Machine-learning estimates, not calculations

orthorhombic Ni2Ge (100)/C15 YPt2 (110) | ML-estimated r2SCAN+rVV10 | W_sep 3.3 J/m²
orthorhombic ScAlN2 (100) [wurtzite (11-20)]/trigonal SrSb2O6 (10-11) | ML-estimated r2SCAN+rVV10 | W_sep 1.6 J/m²
cubic Ir (110)/orthorhombic SiS2 (110) | ML-estimated r2SCAN+rVV10 (remark: this method failed a lab check: work of separation) | W_sep 1.4 J/m²
monoclinic MoO2 (100)/trigonal SrSb2O6 (10-11) | ML-estimated r2SCAN+rVV10 (remark: this method failed a lab check: work of separation) | W_sep 2.1 J/m²
bcc W (110)/fluorite-type PtIn2 (110) | ML-estimated r2SCAN+rVV10 | W_sep 3.7 J/m²
Fm-3m NaI(110) on Pnma LaScO3(001) | ML-estimated r2SCAN+rVV10 | W_sep 0.5 J/m²
C49 ZrSi2 (001)/tetragonal MoO2 (100) | ML-estimated r2SCAN+rVV10 | W_sep 1.8 J/m²
fcc Ag (111)/cubic Ir (100) | ML-estimated r2SCAN+rVV10 | W_sep 3.5 J/m²
P4/mmm CuAu(110) on P6/mmm SrPd5(10-10) | ML-estimated r2SCAN+rVV10 | W_sep 2.9 J/m²
hexagonal NiSb (0001)/tetragonal AgGaSe2 (110) | ML-estimated r2SCAN+rVV10 (remark: this method failed a lab check: work of separation) | W_sep 1.8 J/m²
Pm-3m RuAl(100) on Fm-3m NaI(110) | ML-estimated r2SCAN+rVV10 (remark: this method failed a lab check: work of separation) | W_sep 1.1 J/m²
P63/mmc Ti2InN(0001) on P-31c Ti3O(10-10) | ML-estimated r2SCAN+rVV10 | W_sep 3.7 J/m²
P6/mmm YSi2(10-10) on F-43m ZnTe(110) | ML-estimated r2SCAN+rVV10 (remark: this method failed a lab check: work of separation) | W_sep 0.5 J/m²
F-43m GaAs(111)B on P-421m BaS3(100) | ML-estimated r2SCAN+rVV10 | W_sep 1.3 J/m²
cubic Si (100)/antiperovskite K3OI (110) | ML-estimated r2SCAN+rVV10 | W_sep 0.4 J/m²
cubic ScPt3 (111)/fcc Co (100) | ML-estimated r2SCAN+rVV10 | W_sep 4.1 J/m²
cubic Ti2C (100)/orthorhombic YGe3 (010) | ML-estimated r2SCAN+rVV10 | W_sep 2.8 J/m²
L12 Ni3Si (111)/hexagonal Co (0001) | ML-estimated r2SCAN+rVV10 | W_sep 4.8 J/m²
orthorhombic W2C (010)/tetragonal LaCuOSe (101) | ML-estimated r2SCAN+rVV10 (remark: this method failed a lab check: work of separation) | W_sep 2.1 J/m²
D022 NbGa3 (001)/chalcopyrite CuAlTe2 (001) | ML-estimated r2SCAN+rVV10 (remark: this method failed a lab check: work of separation) | W_sep 1.6 J/m²
1T'-MoTe2 (001)/bcc Na (110) | ML-estimated r2SCAN+rVV10 | W_sep 0.8 J/m²
P21/c LaTaO4(100) on Fm-3m NaI(110) | ML-estimated r2SCAN+rVV10 | W_sep 0.5 J/m²
orthorhombic HfSi (001)/orthorhombic Nb5B6 (010) | ML-estimated r2SCAN+rVV10 | W_sep 3.9 J/m²
cubic TaN (100)/orthorhombic PtGe2 (110) | ML-estimated r2SCAN+rVV10 | W_sep 1.6 J/m²
Fm-3m LiH(100) on Im-3 IrP3(100) | ML-estimated r2SCAN+rVV10 | W_sep 0.5 J/m²
tetragonal HgCdTe2 (112) [zincblende (110)]/ε-GaSe (0001) | ML-estimated r2SCAN+rVV10 | W_sep 0.2 J/m²
trigonal TiSe2 (0001)/orthorhombic Ir2Si (001) | ML-estimated r2SCAN+rVV10 | W_sep 1 J/m²
tetragonal YB4 (100)/hexagonal CdS (0001)A | ML-estimated r2SCAN+rVV10 (remark: this method failed a lab check: work of separation) | W_sep 2.1 J/m²
P-3m1 BaMg2Bi2(0001) on P4/nmm AgLaOS(102) | ML-estimated r2SCAN+rVV10 | W_sep 1.1 J/m²
cubic ScSb (100)/rhombohedral Cs2O (0001) | ML-estimated r2SCAN+rVV10 (remark: this method failed a lab check: work of separation) | W_sep 0.5 J/m²
C2/c Cu6Sn5(001) on Pm-3m ErMg(110) | ML-estimated r2SCAN+rVV10 | W_sep 2.6 J/m²
Ir (111) coating on LaAlO3 (10−14) | ML-estimated r2SCAN+rVV10 (remark: this method failed a lab check: a work of adhesion's change between two substrates) | W_sep 1.4 J/m²